Estimated by a model fitted to DFT

Within estimated HSE06, the B-on-N substitution paired with the Cl_i defect at nearest-neighbour distance in bulk hexagonal BN is found to have a binding energy (positive if they attract) (Fermi level at mid-gap) of 2.97 eV.